A fitted model's guesses.

With ML-r²SCAN+rVV10 with HSE06 band edges, we obtain for the tetragonal CdZnTe₂(100) [zincblende (110)]/orthorhombic PbBr₂(100) heterojunction a valence band offset ΔE_v (positive if lower in the substrate) of 1.93 eV.